compound	symmetry	functional	result
BaCa₂Ge₂H₁₄	I4/mmm	ML-r²SCAN	ionic part of the relative permittivity 6.3
AgCa₆RhSr₂	Fm3̄m	ML-r²SCAN	elastic stiffness C12 14 GPa
FeLa₂Ni₆P₃Pd₂	P4₂/mnm	ML-r²SCAN	transverse elastic wave velocity vt 2.62 km/s
Ba4AgCuO6	C2/m	ML-r²SCAN+U	maximum on-site magnetic moment 0.58 Bohr magnetons
Al₂AsLa₅	I4/mcm	ML-r²SCAN	product of resistivity and electron mean free path along the least favourable axis 37.9 ×10⁻¹⁶ Ω m²
Cl₄In₂Pb	Pbam	ML-r²SCAN	elastic modulus (E) 14.5 GPa
C₆H₈N₄S	C2/c	ML-r²SCAN+rVV10 shifted to the HSE06 gap	static electronic birefringence 0.41
C₇Cu₃O₇Ru₈	Fm3̄m	ML-r²SCAN	vibrational free energy F_vib at T = 100 K 74.2 meV atom⁻¹
CsNbO₈V₂	C2/m	ML-r²SCAN	band gap Eg neglecting spin-orbit coupling (r2SCAN) 2.85 eV
BiCsGeSe₄	P2₁/c	ML-r²SCAN+rVV10 shifted to the HSE06 gap	zero-frequency electronic refractive index 2.70
CeHO₂	P2₁/m	ML-r²SCAN	elastic stiffness C66 44.2 GPa
C₂CaLi₂O₆	R3̄	ML-r²SCAN shifted to the HSE06 gap	direct absorption onset at α = 1 μm⁻¹ 7.56 eV
Gd₆Ni₂Sn	Immm	ML-r²SCAN	ratio of bulk modulus to shear modulus 2.55
FeMg₂NO₆	P6₃/mmc	ML-r²SCAN+U shifted to the HSE06 gap	birefringence Δn at 589 nm 0.122
AlBaMgZn₂	I4mm	ML-r²SCAN	average imaginary part of the interband relative permittivity (800–2500 nm) 35.2
Al₆Co₅Mn	Cmmm	ML-r²SCAN	DOS spin polarization at EF -8 %